Surrogate-model predictions for real and hypothetical materials.

crystal, method, remark, interface separation energy [J m-2]
cubic HoTl(111) grown on rhombohedral Bi₂Te₃(0001), ML-r²SCAN+rVV10, this method failed a lab check, 1.7